Machine-learning estimates, not calculations

ML-estimated HSE06 predicts that Cl at a site normally held by Se and the Al-on-W substitution on neighbouring sites in 2H-WSe2 (P63/mmc) has a binding energy with pair and constituents neutral of 2.18 eV.
estimated HSE06 gives C substituting for N adjacent to the N_i defect in wurtzite GaN a reaction energy gain for C_N(+1) + N_i(+2) → C_N–N_i(+3) of 3.26 eV.
ML-predicted HSE06 predicts that Si substituting for La as a nearest neighbour of one Fe atom in an interstitial position in hexagonal La2O3 (P-3m1) (remark: shallow levels aren't counted) has a transition level below conduction band (-1/-3) of 0.2 eV.
ML-HSE06 predicts that an extra, interstitial fluorine atom paired with a hydrogen interstitial in β-Ga2O3 (C2/m) (remark: shallow levels aren't counted) has a transition level above valence band (+1/0) of 0.7 eV.
ML-predicted HSE06 gives an extra, interstitial H atom paired with an extra, interstitial N atom in θ-Al2O3 (C2/m) (remark: shallow levels aren't counted) a position of the 0/-2 level above the VBM of 5.38 eV.
estimated HSE06 gives La in place of one W atom beside a Ge atom occupying a W site in bulk 2H-WS2 (remark: shallow levels aren't counted) a transition level above valence band (-2/-3) of 1.39 eV.
surrogate r2SCAN gives Mo atom at an interstitial site, q = +2 in zinc-blende ZnS a long-range migration barrier of 1.03 eV.
ML-HSE06 predicts that a complex of a C atom occupying an O site and Y substituting for Si in α-quartz SiO2 has a charge-conserving binding energy for C_O(-1) + Y_Si(-1) → C_O–Y_Si(-2) of -0.68 eV.
surrogate HSE06 predicts that the Cd_Zr-Ta_Zr pair in monoclinic ZrO2 has a pair binding energy for a Fermi level at mid-gap of 0.55 eV.
ML-predicted r2SCAN gives O on the Si site paired with a Si vacancy in NiSi2 (fluorite-type) an activation energy for migration of 1.79 eV.
ML-estimated HSE06 predicts that a complex of the Cu_Y substitutional defect and As substituting for Y at nearest-neighbour separation in cubic Y2O3 has an energy lowering upon pairing, As_Y(+2) + Cu_Y(-2) → As_Y–Cu_Y(0) of 1.66 eV.
ML-estimated HSE06 predicts that Be on O's site next to interstitial Na in wurtzite BeO (P63mc) (remark: shallow levels aren't counted) has an energy of the +5/+3 transition above the valence band top of 1.4 eV.
ML-HSE06 predicts that a chromium interstitial next to a copper atom at an interstitial site in silicon (remark: shallow levels aren't counted) has a +1/0 charge-state transition energy above the VBM of 1.07 eV.
ML-predicted r2SCAN predicts that the Co interstitial with charge +2 in Sc2O3 (bixbyite) has an energy barrier for diffusion (excluding formation) of 1.3 eV.
ML-predicted HSE06 gives the +2 state of N interstitial in SiC (P63mc) (4H) a rate-limiting migration barrier of 2.35 eV.
ML-HSE06 gives yttrium substituting for hafnium beside a sulfur atom occupying an oxygen site in HfO2 (Pca21) (remark: shallow levels aren't counted) a +1/-1 level, VBM-referenced of 2.22 eV.
ML-estimated HSE06 predicts that Cd on Ge's site next to Ga on Ge's site in zinc-blende SiGe (F-43m) (an ordered alloy) (remark: shallow levels aren't counted) has a transition level above valence band (-1/-2) of 0.55 eV.
estimated HSE06 gives one Fe atom in an interstitial position and the Y-on-Zn substitution side by side in ZnTe (F-43m) (remark: shallow levels aren't counted) a ε(+1/-1) − E_V of 2.09 eV.
estimated HSE06 gives Lu substituting for Mg immediately neighbouring an extra Cu atom between lattice sites in rock-salt MgO a neutral binding energy of 1.86 eV.
ML-HSE06 gives the La_Zn-W_Ga pair in crystalline InGaZnO4, with Ga and Zn ordered in rows a binding energy, neutral complex from neutral partners of -0.2 eV.
ML-HSE06 predicts that the Ga_Si-V_Hf complex in zircon-type HfSiO4 (remark: shallow levels aren't counted) has a E(0/-1) − E_VBM of 1.49 eV.
estimated r2SCAN gives Fe migration by the interstitial mechanism in LaAlO3 (R-3c) (rhombohedral, charge 0) a migration barrier of 1.28 eV.
ML-estimated r2SCAN gives the -3 state of vacancy-mediated Fe_Ti (V_Ti partner) in TiO2 (anatase) a migration energy of 2.24 eV.
ML-predicted r2SCAN predicts that Ga_i in the +1 charge state in GeO2 (rutile) has a kinetic barrier to long-range diffusion of 0.6 eV.
ML-estimated HSE06 predicts that B substituting for Ge next to Be substituting for Ge in diamond-cubic Ge (Fd-3m) has a binding energy for E_F pinned at mid-gap of -0.87 eV.
ML-HSE06 gives one Si atom in place of a host Sn atom and Mg substituting for Sn on neighbouring sites in rutile SnO2 (P42/mnm) an equilibrium binding energy at mid-gap of 0.5 eV.
ML-estimated r2SCAN predicts that S migration by the interstitial mechanism in SnO (P4/nmm) (tetragonal, charge 0) has a migration energy of 0.84 eV.
ML-HSE06 predicts that the nearest-neighbour configuration of C on the Te sublattice and a single H interstitial in zinc-blende CdTe has a binding energy, neutral complex from neutral partners of 2.48 eV.
surrogate r2SCAN predicts that the +2 state of interstitially diffusing Zr in zinc-blende AlAs has an activation energy for migration of 1.87 eV.
estimated HSE06 gives the 1NN complex of B substituting for N with a single Ag atom replacing B in bulk hexagonal BN a complex binding energy for total charge +1 of 4.73 eV.
estimated HSE06 predicts that C on O's site next to interstitial Li in bixbyite In2O3 (remark: shallow levels aren't counted) has a position of the +1/0 level above the VBM of 2.56 eV.
ML-estimated r2SCAN predicts that the -2 state of Hf_Ga + V_Ga complex in GaP (zinc-blende) has a rate-limiting migration barrier of 2.21 eV.